We used a machine-learned model to estimate what the named method would give for every value below; these are not calculations or measurements. Some random noise has been added.

The surrogate HSE06 value of the binding energy Eb (positive if bound) for neutral defects for cobalt incorporated on the gallium sublattice next to hydrogen incorporated on the arsenic sublattice in GaAs is 1.3 eV.
For the carbon-gold pair (C(N)–Au(i)) in GaN, the complex binding energy (positive = bound) for neutral defects at the surrogate HSE06 level of theory is 1.56 eV.
The cumulative binding energy obtained with surrogate HSE06 for the dopant-decorated vacancy Te2ZnV in diamond-cubic Ge (Fd-3m) (remark: all defects neutral) is about 5.76 eV.
For Si on B's site next to interstitial Au in cubic BAs (F-43m), we find the surrogate HSE06 Eb (neutral pair from neutral constituents, positive if bound) to be about 1.07 eV.
For the (Br_O + C_O) complex in rhombohedral perovskite LaAlO₃, surrogate HSE06 gives the complex binding energy for neutral defects (positive if bound) as 3.46 eV.
Here the film-substrate work of separation (including relaxation, with the impurity remaining on the surface where it is more stable) for the NiAl (110)/VC (001) (rock salt structure) stack with 7.8e14 fluorine atoms per square centimetre between the layers (remark: not checked against measurements) is given by surrogate r2SCAN as 0.4 J m-2.
Note that the surrogate HSE06 interstitial binding energy (relative to the existing neutral cluster and a distant neutral interstitial, positive if bound) for the complex formed when titanium at an interstitial site joins a single In3V defect in diamond cubic Si (Fd-3m) is about 1.3 eV.
What does surrogate r2SCAN+rVV10 give for the relaxed separation work (lower of the values for leaving the impurity on the film or on the substrate) of the CoAl (110)/TaN (11-20) (ε-TaN structure) interface after the addition of sulfur at a dose of 2.6e14 cm^-2 (remark: this method has passed no lab check, and failed one on pairs that react)? 0.9 J m-2.
Next is one germanium atom in place of a host Si atom at the junction of IrSi and Si (110) (remark: an idealized interface), where surrogate r2SCAN puts the bulk-to-interface transfer energy (dopant energy at the best interface site minus that in the semiconductor) at about -0.4 eV.
The surrogate HSE06 prediction for the binding energy (> 0 is attractive) for neutral defects of an Au(Zn)-Cr(i) pair in monoclinic InGaZnO4 (P2/m, No. 10, ordered alloy structure) is about 3.42 eV.
Using surrogate HSE06, we find that the E_b for neutral pair from neutral constituents (energy released on pairing) for a Ge–Ge defect pair (Ge_Hf–Ge_Si) in hafnon (hafnium silicate) is about 0.8 eV.
Within surrogate HSE06, the full dissociation energy (cost of separating the cluster into a vacancy and individual dopants, all neutral) for a cluster of two In and one Se substituted next to a vacancy in diamond-cubic Ge (Fd-3m, No. 227) comes to 4.4 eV.
The surrogate r2SCAN functional places the film-substrate work of separation (including relaxation, with the impurity remaining on the surface where it is more stable) for an overlayer of Ag (111) on NiGe (111) (MnP structure) with nitrogen at an areal density of 6.1 nm^-2 at the buried interface (remark: not checked against measurements) at 0.6 J m-2.
Evaluating the binding energy of the complex (neutral defects, positive if bound) for a complex of Te on the O site and Co at an interstitial site in hafnium dioxide (Pca2_1) with surrogate HSE06 gives 0.21 eV.
We consider YCu2 on Si (111) with interstitial fluorine at the interface (remark: an idealized interface), for which the surrogate r2SCAN segregation energy (best interface site versus semiconductor bulk, negative values favour pile-up) is about -2.0 eV.
